These notes report only estimates from a machine-learned model of what the named methods would give, not calculations or measurements. Some random noise has been added.

The surrogate HSE06 number for the interstitial trapping energy (energy before capture minus energy after, neutral charge states throughout) of interstitial Cr added to a dopant-vacancy complex of composition As3V in Ge is 2.9 eV.
Property: relaxed film-substrate work of separation; system: Sn(100) on GaN(10-10) (wurtzite structure) with 0.42 ML of S where the two meet (remark: this method failed its lab check); surrogate r2SCAN+rVV10 value: 1.24 J/m2.
We report the surrogate r2SCAN+rVV10 relaxed separation work (lower of the values for leaving the impurity on the film or on the substrate) for Au(111) deposited over S at an areal density of 8.1 nm^-2 on Ti-ended Ti2SC(0001) (211 MAX structure) (remark: this method has passed no lab check, and failed one on pairs that react) as 0.67 J/m².
With exchange and correlation described by surrogate r2SCAN+rVV10, the interfacial work of separation (both surfaces relaxed, impurity retained by the one that binds it more strongly) for the In(101)/CeO2(111) (fluorite structure) junction incorporating 0.44 ML of B (remark: this method failed a lab check: a work of adhesion's change between two substrates) is 1.1 J/m2.
We consider an interface between amorphous Lu0.8Nb0.2O1.7 and Ge(001) containing the Sc interstitial (remark: an idealized interface; a learned potential made the glass), for which the surrogate r2SCAN segregation energy per dopant atom is -5.48 eV.
Surrogate HSE06 | a pair of adjacent defects in LaAlO3 (R-3c) comprising the Mo_i defect and the P-on-O substitution | binding energy (separated minus paired, all defects neutral) | about 4.5 eV
